Estimates from a network trained on simulations for real and hypothetical materials

[ML-r2SCAN+rVV10] rhombohedral Sb (0001) covered by monoclinic Sr2Ru3O10 (100) (remark: this method failed a lab check): W_sep = 0.76 J m-2
[ML-r2SCAN+rVV10] cubic MgAu (111) covered by β-WP2 (010), fit 3 (remark: this method failed a lab check): W_sep = 1.57 J m-2